Rough figures, taken from calculations and perturbed at random.

Within the approximate hybrid DFT (HSE06) approximation, the pair binding energy (neutral pair from neutral constituents, positive = bound) for Sr on La's site next to a vacancy of La in hexagonal La2O3 (P-3m1) (remark: the host may rearrange around Sr_La–v_La(0); the host may rearrange around v_La(0)) takes the value 0.9 eV.
For a system consisting of the Al–Fe complex (AlGa–FeGa) in GaN, the approximate hybrid DFT (HSE06) pair binding energy (neutral pair from neutral constituents, positive = bound) is -0.30 eV.
Entry for the Hf–vacancy complex (HfY–VY) in cubic Y₂O₃ (Ia-3): approximate hybrid DFT (HSE06) pair binding energy (neutral pair from neutral constituents, positive = bound) = 4.02 eV.
Result for the vacancy–H complex (V(Cu)–Hᵢ) in Cu₂O (Pn-3m) (remark: the host may rearrange around v_Cu(0)), approximate hybrid DFT (HSE06) level, pair binding energy (neutral pair from neutral constituents, positive = bound): 2.82 eV.
As for the C–C complex (CO–CSi) in alpha-quartz SiO₂, the pair binding energy (neutral pair from neutral constituents, positive = bound) with approximate hybrid DFT (HSE06) comes out at about 2.4 eV.
System: the B–B complex (BSi–BSi) in zinc-blende Si₀.₅Ge₀.₅ (F-43m, alloy with ordered site occupancy) (remark: B_Si–B_Si(-2) can rearrange into a lower defect; B_Si(-1) can rearrange into a lower defect); functional: approximate hybrid DFT (HSE06); pair binding energy (neutral pair from neutral constituents, positive = bound): about -0.28 eV.
For the pair binding energy (neutral pair from neutral constituents, positive = bound) of Sc on Ti's site next to interstitial H in tetragonal SrTiO3 (I4/mcm) (remark: sensitive to the host's soft mode; the perfect host can distort, which the reference lacks), approximate hybrid DFT (HSE06) yields about 2.81 eV.
Question: For the O–O complex (O(N)–Oᵢ) in β-Si₃N₄ (remark: the host may rearrange around O_N(0)), what is the pair binding energy (neutral pair from neutral constituents, positive = bound) in approximate hybrid DFT (HSE06)? Answer: about 3.4 eV.
Applied to the Ga–N complex (GaZn–NO) in ZnO, approximate hybrid DFT (HSE06) gives the pair binding energy (neutral pair from neutral constituents, positive = bound) as about 1.9 eV.
Turning to the C–Hf complex (CO–HfAl) in α-Al₂O₃, the approximate hybrid DFT (HSE06) pair binding energy (neutral pair from neutral constituents, positive = bound) amounts to 4.2 eV.
With exchange and correlation described by approximate hybrid DFT (HSE06), the pair binding energy (neutral pair from neutral constituents, positive = bound) for the Bi–Ga complex (BiSi–GaSi) in Si is 1.73 eV.
The approximate hybrid DFT (HSE06) pair binding energy (neutral pair from neutral constituents, positive = bound) for S on N's site next to Sc on Ga's site in wurtzite GaN (P63mc) is 0.01 eV.
For reference, the approximate hybrid DFT (HSE06) pair binding energy (neutral pair from neutral constituents, positive = bound) for the Ca–Ge complex (CaAl–GeAl) in α-Al₂O₃ is 5.15 eV.
At the approximate hybrid DFT (HSE06) level, the pair binding energy (neutral pair from neutral constituents, positive = bound) for the N–H complex (N(B)–Hᵢ) in hexagonal BN is about 1.66 eV.
What does approximate hybrid DFT (HSE06) give for the pair binding energy (neutral pair from neutral constituents, positive = bound) of the Mg–vacancy complex (MgAl–VAl) in corundum (Al₂O₃) (remark: Mg_Al–v_Al(0) can rearrange into a lower defect; Mg_Al–v_Al can rearrange into a lower defect; v_Al can rearrange into a lower defect)? 0.9 eV.
Applied to the F–N complex (FO–NO) in tetragonal rutile SnO₂, approximate hybrid DFT (HSE06) gives the pair binding energy (neutral pair from neutral constituents, positive = bound) as 0.92 eV.
Entry for the P–vacancy complex (PSi–VO) in zircon (ZrSiO₄): approximate hybrid DFT (HSE06) pair binding energy (neutral pair from neutral constituents, positive = bound) = 2.26 eV.
